crystal  space group  functional  lowest plasmon [eV]
tetragonal Sc5RuCu4  P4/mmm  ML-DFT-r2SCAN  13
triclinic YVGe  P1  ML-DFT-r2SCAN  16
orthorhombic BaAgBi3  Pmn2_1  ML-r2SCAN+rVV10  11
trigonal Zn2ScS6  P-31m  ML-r2SCAN+U  5
tetragonal MgPt9In2  P4/mmm  ML-DFT-r2SCAN  23
Sc3RuIn3Sn2  P-62m  ML-DFT-r2SCAN  13
CrRuAs  F-43m  ML-DFT-r2SCAN  20
LiLa2S3  P-3m1  ML-DFT-r2SCAN  2
monoclinic Ti2Ir2Au3  C2/m  ML-DFT-r2SCAN  12
hexagonal CaPuNi2Sb2  P6_3/mmc  ML-DFT-r2SCAN  14
Zr2VPd  P4/mmm  ML-DFT-r2SCAN  12
monoclinic CeRuSi2  P2_1/m  ML-DFT-r2SCAN  17
orthorhombic Ru6B2P  Immm  ML-DFT-r2SCAN  23
cubic Mn5Al2In2Ga3Ir4  P-43m  ML-DFT-r2SCAN  17
monoclinic Hf5TiRh6  C2/m  ML-DFT-r2SCAN  13
orthorhombic Sc2RhIrAl4  Amm2  ML-DFT-r2SCAN  17
tetragonal LuNiSi2  P4/mmm  ML-DFT-r2SCAN  18
SrRhCuAs2  I-4m2  ML-DFT-r2SCAN  15
tetragonal MnCrFePt  I-4m2  ML-DFT-r2SCAN  14
hexagonal HoNiCu4  P-6m2  ML-DFT-r2SCAN  11
rhombohedral Y8Ge3PS4  R-3m  ML-DFT-r2SCAN  16
orthorhombic CaAg2In2  Pmmn  ML-DFT-r2SCAN  10
orthorhombic RbCeCoS3  Cmcm  ML-r2SCAN+rVV10  6
orthorhombic Si3N  Cmme  ML-DFT-r2SCAN  14